compound & space group & functional & electronic dielectric constant \\
\hline
Ta$_{3}$CuW$_{2}$O$_{14}$ & Fmmm, No. 69 & ML-r2SCANh & 5.57 \\